## SiO₂/HfO₂ (amorphous, oxide dipole layer with Sr/Sm = 75/25)
ML-r2SCAN meta-GGA results
remark: a learned potential made the glass; this method failed a lab check; the HfO2 is largely crystalline
ΔVt: -1.03 V

## SiO₂/HfO₂ (amorphous, oxide dipole layer with Ta/V = 75/25)
ML-r2SCAN meta-GGA results
remark: a learned potential made the glass; this method failed a lab check; the HfO2 is largely crystalline
ΔVt: -0.29 V

## SiO₂/HfO₂ (amorphous, oxide dipole layer with Cs/Mo = 75/25)
ML-r2SCAN meta-GGA results
remark: a learned potential made the glass; this method failed a lab check; the HfO2 is largely crystalline
ΔVt: -1.74 V

## SiO₂/HfO₂ (amorphous, oxide dipole layer with Be/Tm = 50/50)
ML-r2SCAN meta-GGA results
remark: a learned potential made the glass; this method failed a lab check; the HfO2 is largely crystalline
ΔVt: -0.13 V

## amorphous SiO₂/HfO₂ with a mixed-oxide dipole layer (50% Cs, 50% Tm, 10.9×10¹⁴ cations/cm²)
ML-r2SCAN meta-GGA results
remark: a learned potential made the glass; this method failed a lab check; the HfO2 is largely crystalline
ΔVt: -1.11 V

## SiO₂/HfO₂ (amorphous, oxide dipole layer with Ac/Ga = 75/25)
ML-r2SCAN meta-GGA results
remark: a learned potential made the glass; this method failed a lab check; the HfO2 is largely crystalline
ΔVt: -0.50 V

## SiO₂/HfO₂ (amorphous, oxide dipole layer with Cs/V = 50/50)
ML-r2SCAN meta-GGA results
remark: a learned potential made the glass; this method failed a lab check; the HfO2 is largely crystalline
ΔVt: -1.27 V

## SiO₂/HfO₂ (amorphous, oxide dipole layer with Ge/Pr = 75/25)
ML-r2SCAN meta-GGA results
remark: a learned potential made the glass; this method failed a lab check; the HfO2 is largely crystalline
ΔVt: -0.22 V

## SiO₂/HfO₂ (amorphous, oxide dipole layer with Rb/Ge = 75/25)
ML-r2SCAN meta-GGA results
remark: a learned potential made the glass; this method failed a lab check; the HfO2 is largely crystalline
ΔVt: -1.63 V

## SiO₂/HfO₂ (amorphous, oxide dipole layer with Eu/Be = 75/25)
ML-r2SCAN meta-GGA results
remark: a learned potential made the glass; this method failed a lab check; the HfO2 is largely crystalline
ΔVt: -0.34 V

## SiO₂/HfO₂ (amorphous, oxide dipole layer with Sr/Ga = 50/50)
ML-r2SCAN meta-GGA results
remark: a learned potential made the glass; this method failed a lab check; the HfO2 is largely crystalline
ΔVt: -0.62 V

## SiO₂/HfO₂ (amorphous, oxide dipole layer with Ga/Ti = 50/50)
ML-r2SCAN meta-GGA results
remark: a learned potential made the glass; this method failed a lab check; the HfO2 is largely crystalline
ΔVt: 0.05 V

## SiO₂/HfO₂ (amorphous, oxide dipole layer with V/Mo = 75/25)
ML-r2SCAN meta-GGA results
remark: a learned potential made the glass; this method failed a lab check; the HfO2 is largely crystalline
ΔVt: -0.24 V

## SiO₂/HfO₂ (amorphous, oxide dipole layer with Dy/Ti = 50/50)
ML-r2SCAN meta-GGA results
remark: a learned potential made the glass; this method failed a lab check; the HfO2 is largely crystalline
ΔVt: -0.19 V

## amorphous SiO2/HfO2 with an oxide layer of 75% Ca and 25% Hg
ML-r2SCAN meta-GGA results
remark: a learned potential made the glass; this method failed a lab check; the HfO2 is largely crystalline
ΔVt: -1.01 V

## amorphous SiO₂/HfO₂ with a mixed-oxide dipole layer (50% Tb, 50% Ta, 10.9×10¹⁴ cations/cm²)
ML-r2SCAN meta-GGA results
remark: a learned potential made the glass; this method failed a lab check; the HfO2 is largely crystalline
ΔVt: -0.19 V

## SiO₂/HfO₂ (amorphous, oxide dipole layer with Al/Mo = 75/25)
ML-r2SCAN meta-GGA results
remark: a learned potential made the glass; this method failed a lab check; the HfO2 is largely crystalline
ΔVt: 0.13 V

## SiO₂/HfO₂ (amorphous, oxide dipole layer with Zr/Ga = 75/25)
ML-r2SCAN meta-GGA results
remark: a learned potential made the glass; this method failed a lab check; the HfO2 is largely crystalline
ΔVt: -0.05 V

## amorphous SiO₂/HfO₂ with a mixed-oxide dipole layer (50% Nb, 50% Zr, 3.6×10¹⁴ cations/cm²)
ML-r2SCAN meta-GGA results
remark: a learned potential made the glass; this method failed a lab check; the HfO2 is largely crystalline
ΔVt: -0.11 V

## SiO₂/HfO₂ (amorphous, oxide dipole layer with Cs/W = 75/25)
ML-r2SCAN meta-GGA results
remark: a learned potential made the glass; this method failed a lab check; the HfO2 is largely crystalline
ΔVt: -1.72 V

## SiO₂/HfO₂ (amorphous, oxide dipole layer with Sm/Y = 75/25)
ML-r2SCAN meta-GGA results
remark: a learned potential made the glass; this method failed a lab check; the HfO2 is largely crystalline
ΔVt: -0.48 V

## SiO₂/HfO₂ (amorphous, oxide dipole layer with Na/Pr = 75/25)
ML-r2SCAN meta-GGA results
remark: a learned potential made the glass; this method failed a lab check; the HfO2 is largely crystalline
ΔVt: -1.39 V

## SiO₂/HfO₂ (amorphous, oxide dipole layer with Ca/Gd = 50/50)
ML-r2SCAN meta-GGA results
remark: a learned potential made the glass; this method failed a lab check; the HfO2 is largely crystalline
ΔVt: -0.69 V

## SiO₂/HfO₂ (amorphous, oxide dipole layer with Y/Lu = 75/25)
ML-r2SCAN meta-GGA results
remark: a learned potential made the glass; this method failed a lab check; the HfO2 is largely crystalline
ΔVt: -0.35 V